Estimated by a model fitted to DFT

crystal  space group  case  functional  charge-conserving binding energy for Cu_i(-1) + Li_i(+1) → Cu_i–Li_i(0) [eV]
α-quartz SiO2  P3221  one Cu atom in an interstitial position adjacent to an extra Li atom between lattice sites  ML-estimated HSE06  1.95